Read every value below as a machine-learned estimate of what the stated method would give, not as a calculation or measurement. Some random noise has been added.

The relaxed work of adhesion that ML-r2SCAN assigns to the Cd(0001)/FeSi-type CoSi(110) interface with 3.7e14 atoms/cm² of O (remark: not checked against measurements) is 1.0 J/m2.
Entry for Nb(110) on fluorite-type CaF$_2$(111) with N at 9.4 atoms per nm² between them (remark: this method failed a lab check: a work of adhesion's change between two substrates): ML-r²SCAN+rVV10 interfacial work of separation (both surfaces relaxed, impurity retained by the one that binds it more strongly) = 0.85 J/m2.
For reference, the ML-r²SCAN+rVV10 relaxed separation energy per unit area for a film of Rh(001) on Ga$_2$O$_3$(100) (β-gallia type) with N at 7.1 atoms per nm² at the interface (remark: this method failed a lab check: a work of adhesion's change between two substrates) is 0.80 J/m2.
Note on the Rh(001)/HfO$_2$(101) (tetragonal zirconia type) interface with 7.4e14 atoms/cm² of S (remark: this method failed a lab check: a work of adhesion's change between two substrates): relaxed work of adhesion with ML-r²SCAN+rVV10 is about 0.47 J/m2.
ML-r²SCAN+rVV10 puts the relaxed work of separation for TiAl(101) on ZrO$_2$(210) (polar orthorhombic hafnia type) with an amount of Cl equivalent to 0.44 ML between them (remark: this method failed a lab check: a work of adhesion's change between two substrates) at 0.3 J/m2.
The predicted relaxed work of adhesion for Ta(110) bonded to Al$_2$O$_3$(11$\bar{2}$0) (corundum type) with N at a dose of 4.2e14 cm^-2 in between (remark: not checked against measurements), using ML-r2SCAN, is 1.9 J/m2.
[ML-r2SCAN] The interfacial work of separation (both surfaces relaxed, impurity retained by the one that binds it more strongly) for RuAl(110) on rhombohedral perovskite-type LaAlO$_3$(10$\bar{1}$4) with 7.4 atoms/nm² of C trapped beneath the film (remark: not checked against measurements) is 1.17 J/m2.
System: Ni(111) on Hf-ended orthorhombic perovskite-type SrHfO$_3$(010) with O at a coverage of 1/2 ML trapped beneath the film (remark: not checked against measurements); functional: ML-r2SCAN; work of adhesion (energy per area to part the interface into relaxed surfaces, leaving the impurity where the energy is lower): about 0.7 J/m2.
For a system consisting of the W(110)/Hf-ended aluminium diboride-type HfB$_2$(0001) boundary decorated with F at 9.4 atoms per nm² (remark: this method has passed no lab check, and failed one on pairs that react), the ML-r²SCAN+rVV10 work of separation (relaxed, with the impurity staying on whichever surface gives the lower energy) is 0.5 J/m2.
The ML-r2SCAN result for the work of separation of Cu(111) on ilmenite-type ZnTiO$_3$(0001) with O at 9.0 atoms per nm² between them (remark: not checked against measurements) is 0.9 J/m2.
Using ML-r2SCAN, we find that the relaxed film-substrate work of separation for the Bi(0001)/ZrO$_2$(101) (tetragonal zirconia type) interface after the addition of 1.3e15 Cl atoms per square centimetre (remark: not checked against measurements) is 0.1 J/m2.
Note that the ML-r2SCAN interfacial work of separation (both surfaces relaxed, impurity retained by the one that binds it more strongly) for Al$_3$Sc(111) bonded to molybdenum disilicide-type WSi$_2$(001) with 8.5e14 atoms/cm² of P in between (remark: not checked against measurements) is about 1.1 J/m2.
In ML-r2SCAN, the relaxed film-substrate work of separation associated with Ta(110)/spinel-type MgAl$_2$O$_4$(001) with 4.6 N atoms per square nanometre between film and substrate (remark: not checked against measurements) is 0.4 J/m2.
